Estimated by a model fitted to DFT

With ML-r2SCAN+rVV10, we obtain for cubic SrMg(100) on cubic BaSnO₃(110) (remark: this method failed a lab check: work of separation) an interface separation energy of 2.35 J m-2.
Calculations on the Ir(001)/VC(110) (rock salt structure) interface with ML-r2SCAN+rVV10 (remark: this method has passed no lab check, and failed one on pairs that react) yield a work of interfacial separation per unit area of 5.55 J m-2.